ML estimates for known or invented materials (not simulated directly).

Calculations on Cs12Ga3CoSi14Ni31 (P-4m2) with ML-r2SCAN meta-GGA yield a shear elastic modulus of 20.0 GPa.
Calculations on the junction between Pb0.5Ba0.5HfO3 and PbSnO3 on a (001) LaLuO3 substrate with an ML model of a dielectric-dependent hybrid+SOC (remark: this method failed a lab check) yield a CBM of PbSnO3 relative to Ba0.5Pb0.5HfO3 of -1.43 eV.